Estimated by a model fitted to DFT

With ML-r²SCAN+rVV10, we obtain for TiO2(100) (P42/mnm)/rock-salt LuN(100) a work of interfacial separation of 1 J m-2.

With ML-r²SCAN+rVV10, we obtain for Fm-3m InTe(111) on Pm-3n V3Ge(111) a work of interfacial separation of 2.6 J m-2.

Calculations on cubic YIr2(110)/tetragonal CuAlS2(110) with ML-r²SCAN+rVV10 (remark: this method failed a lab check: work of separation) yield a work of interfacial separation of 2.1 J m-2.

With ML-r²SCAN+rVV10, we obtain for bcc W(100)/trigonal CaZn2As2(10-11) (remark: this method failed a lab check: work of separation) a work of interfacial separation of 2.3 J m-2.

With ML-r²SCAN+rVV10, we obtain for B2 HoMg(110)/rhombohedral Y2C(0001) a work of interfacial separation of 1.8 J m-2.

With ML-r²SCAN+rVV10, we obtain for Pb(001) in contact with Ni2B(101) (CuAl2 structure) (remark: this method has passed no lab check, and failed one on pairs that react) a work of separation (WoS) of 2.2 J m-2.

Calculations on trigonal Co2AlSi2(01-11)/fcc Pt(111) with ML-r²SCAN+rVV10 yield a work of interfacial separation of 4.1 J m-2.

With ML-r²SCAN+rVV10, we obtain for tetragonal K2PtCl4(001)/cubic BAs(110) a work of interfacial separation of 0.2 J m-2.